Estimates, from a fitted model

compound | ML-estimated forbidden gap [electron volts]
cesium thallium selenide (CsTl₃Se₅) (Pnma), 1.25
ZrP₁.₉₄As₀.₀₆O₇, 6.04
TlGe₃BrCl₁₂, 4.28
Al₀.₂Ga₁.₈SnGeS₆, 2.24
Si₀.₉₅As₀.₀₅S₂, 3.19
terbium potassium telluride (TbKTe₂), 2.23
KCu3TiSe4 (P-43m), 1.80
sodium potassium copper oxide (Na₀.₅K₀.₅Cu₂O₂), 1.90
BeGeAs₂, 1.44
ZnEuSi₂PO₈, 3.96
Sr₂Ge₀.₈Si₀.₂, 0.94
iron gallium oxide (Fe₀.₇Ga₁.₃O₃), 2.55
LiBr₀.₈Cl₀.₂, 7.46
magnesium cerium zinc sulfide (MgCe₂ZnS₅), 2.44
AgBi₁.₈Sb₀.₂Se₃Cl, 0.86
PdCaTeSe₆, 0.91